| formula | symmetry | functional | Debye temperature (Θ$_D$) [K] |
|---|---|---|---|
| Nd1 Ni2 O6 Sb1 | R3, #146 | ML-r²SCAN+U | 467 |
| Y8SP3Se4 | Cm | ML-r2SCAN | 375 |
| Ge1 Pd2 Pt1 | P4/mmm, #123 | ML-r2SCAN | 287 |
| Cu3 Fe1 Hf2 | P4mm, #99 | ML-r2SCAN | 305 |
| Ga6 Mo1 N1 Sn2 | P4/mmm, #123 | ML-r2SCAN | 312 |
| Al7 Au1 Sr2 | P$\bar{4}$m2, #115 | ML-r2SCAN | 340 |
| La2 Rh1 Si2 | C2/m, #12 | ML-r2SCAN | 258 |
| Al2 Hf4 S1 | C2/m, #12 | ML-r2SCAN | 311 |